Learned estimates of DFT results for possibly hypothetical materials (not calculations)

Calculations on rhombohedral indium lead iodide InPbI$_2$ (R-3m) with ML-r²SCAN shifted to the HSE06 gap+SOC yield an optical absorption coefficient for vertical transitions at a wavelength of 589 nm of 18.2 per μm.
With ML-r²SCAN+rVV10 shifted to the HSE06 gap, we obtain for monoclinic potassium silver zinc chloride KAgZnCl$_4$ (P2$_1$/m) an optical absorption coefficient for vertical transitions at a wavelength of 589 nm of 0.0 per μm.
Calculations on monoclinic CdGaIBr$_4$ (C2/m) with ML-r²SCAN+rVV10 shifted to the HSE06 gap yield an optical absorption coefficient for vertical transitions at a wavelength of 589 nm of 0.0 per μm.
With ML-r²SCAN shifted to the HSE06 gap, we obtain for orthorhombic CsClO$_4$ an optical absorption coefficient for vertical transitions at a wavelength of 589 nm of 0.0 per μm.